# Estimates from a network trained on simulations for materials that may not exist

According to an ML model of a dielectric-dependent hybrid+SOC, the BaZr$_x$Ti$_{1-x}$O$_3$ (x = 0.75)/LaScO$_3$ heterojunction, strained to SrTiO$_3$ (001) (remark: this method failed a lab check) has a valence band discontinuity ΔE$_v$ (positive if higher in BaZr$_{0.75}$Ti$_{0.25}$O$_3$) of -0.25 eV.
According to an ML model of a dielectric-dependent hybrid+SOC, the β-(Al$_x$Ga$_{1-x}$)$_2$O$_3$ (x = 0.375)/β-Al$_x$In$_{1-x}$GaO$_3$ (x = 0.5) heterojunction, strained to β-Al$_{0.5}$Ga$_{1.5}$O$_3$ (010) (remark: this method failed a lab check) has a valence band discontinuity ΔE$_v$ (positive if higher in β-Al$_{0.75}$Ga$_{1.25}$O$_3$) of -0.24 eV.
At the ML model of a dielectric-dependent hybrid+SOC level, β-AlIn0.25Ga0.75O3/β-Al1.5In0.5O3 on β-Ga2O3(010) (remark: this method failed a lab check) shows a valence band discontinuity ΔE$_v$ (positive if higher in β-AlIn$_{0.25}$Ga$_{0.75}$O$_3$) of 0.15 eV.
According to an ML model of a dielectric-dependent hybrid+SOC, the PbSnO$_3$/KTa$_x$Nb$_{1-x}$O$_3$ (x = 0.75) heterojunction, strained to Ba$_{0.5}$Sr$_{0.5}$Zr$_{0.75}$Sn$_{0.25}$O$_3$ (001) (remark: this method failed a lab check) has a valence band discontinuity ΔE$_v$ (positive if higher in PbSnO$_3$) of 0.28 eV.
At the ML model of a dielectric-dependent hybrid+SOC level, the BaSn$_x$Ti$_{1-x}$O$_3$ (x = 0.25)/CaSnO$_3$ heterojunction, strained to KTa$_{0.5}$Sb$_{0.5}$O$_3$ (001) (remark: this method failed a lab check) shows a valence band discontinuity ΔE$_v$ (positive if higher in BaSn$_{0.25}$Ti$_{0.75}$O$_3$) of 0.75 eV.
At the ML model of a dielectric-dependent hybrid+SOC level, the BaHf$_x$Ti$_{1-x}$O$_3$ (x = 0.25)/KTa$_x$Nb$_{1-x}$O$_3$ (x = 0.25) heterojunction, strained to BaHf$_{0.25}$Ti$_{0.75}$O$_3$ (001) (remark: this method failed a lab check) shows a valence band discontinuity ΔE$_v$ (positive if higher in BaHf$_{0.25}$Ti$_{0.75}$O$_3$) of -0.09 eV.
According to an ML model of a dielectric-dependent hybrid+SOC, the β-(Al$_x$In$_{1-x}$)$_2$O$_3$ (x = 0.75)/β-Al$_{0.5}$In$_{0.25}$Ga$_{1.25}$O$_3$ heterojunction, strained to β-Ga$_2$O$_3$ ($\bar{2}$01) (remark: this method failed a lab check) has a valence band discontinuity ΔE$_v$ (positive if higher in β-Al$_{1.5}$In$_{0.5}$O$_3$) of -0.21 eV.
According to an ML model of a dielectric-dependent hybrid+SOC, the β-Al$_x$In$_{1-x}$GaO$_3$ (x = 0.5)/β-(In$_x$Ga$_{1-x}$)$_2$O$_3$ (x = 0.25) heterojunction, strained to β-Al$_{0.25}$In$_{0.25}$Ga$_{1.5}$O$_3$ ($\bar{2}$01) (remark: this method failed a lab check) has a valence band discontinuity ΔE$_v$ (positive if higher in β-Al$_{0.5}$In$_{0.5}$GaO$_3$) of 0.07 eV.
According to an ML model of a dielectric-dependent hybrid+SOC, the β-(Al$_x$Ga$_{1-x}$)$_2$O$_3$ (x = 0.75)/β-Al$_{0.5}$In$_{0.25}$Ga$_{1.25}$O$_3$ heterojunction, strained to β-Al$_{0.5}$In$_{0.25}$Ga$_{1.25}$O$_3$ ($\bar{2}$01) (remark: this method failed a lab check) has a valence band discontinuity ΔE$_v$ (positive if higher in β-Al$_{1.5}$Ga$_{0.5}$O$_3$) of -0.48 eV.
At the ML model of a dielectric-dependent hybrid+SOC level, the K$_{0.5}$Na$_{0.5}$Ta$_{0.25}$Nb$_{0.75}$O$_3$/PbSn$_x$Ti$_{1-x}$O$_3$ (x = 0.5) heterojunction, strained to BaTiO$_3$ (001) (remark: this method failed a lab check) shows a valence band discontinuity ΔE$_v$ (positive if higher in K$_{0.5}$Na$_{0.5}$Ta$_{0.25}$Nb$_{0.75}$O$_3$) of -0.76 eV.
According to an ML model of a dielectric-dependent hybrid+SOC, La0.5Bi0.5GaO3/KNbO3 on PrScO3(001) (remark: this method failed a lab check) has a valence band discontinuity ΔE$_v$ (positive if higher in La$_{0.5}$Bi$_{0.5}$GaO$_3$) of 0.39 eV.
According to an ML model of a dielectric-dependent hybrid+SOC, the β-(Al$_x$Ga$_{1-x}$)$_2$O$_3$ (x = 0.375)/β-AlIn$_x$Ga$_{1-x}$O$_3$ (x = 0.5) heterojunction, strained to β-Al$_{1.5}$In$_{0.25}$Ga$_{0.25}$O$_3$ (010) (remark: this method failed a lab check) has a valence band discontinuity ΔE$_v$ (positive if higher in β-Al$_{0.75}$Ga$_{1.25}$O$_3$) of 0.02 eV.
At the ML model of a dielectric-dependent hybrid+SOC level, the β-Al$_{0.75}$In$_{0.5}$Ga$_{0.75}$O$_3$/β-(Al$_x$Ga$_{1-x}$)$_2$O$_3$ (x = 0.25) heterojunction, strained to β-Al$_{1.25}$In$_{0.25}$Ga$_{0.5}$O$_3$ (001) (remark: this method failed a lab check) shows a valence band discontinuity ΔE$_v$ (positive if higher in β-Al$_{0.75}$In$_{0.5}$Ga$_{0.75}$O$_3$) of 0.15 eV.
According to an ML model of a dielectric-dependent hybrid+SOC, the LaGaO$_3$/PbSnO$_3$ heterojunction, strained to BaTiO$_3$ (001) (remark: this method failed a lab check) has a valence band discontinuity ΔE$_v$ (positive if higher in LaGaO$_3$) of -0.53 eV.
At the ML model of a dielectric-dependent hybrid+SOC level, the PbSnO$_3$/CaZrO$_3$ heterojunction, strained to K$_{0.5}$Ag$_{0.5}$TaO$_3$ (001) (remark: this method failed a lab check) shows a valence band discontinuity ΔE$_v$ (positive if higher in PbSnO$_3$) of 0.88 eV.
According to an ML model of a dielectric-dependent hybrid+SOC, the BaTiO$_3$/BaHf$_x$Ti$_{1-x}$O$_3$ (x = 0.25) heterojunction, strained to Ba$_{0.5}$Sr$_{0.5}$TiO$_3$ (001) (remark: this method failed a lab check) has a valence band discontinuity ΔE$_v$ (positive if higher in BaTiO$_3$) of 0.33 eV.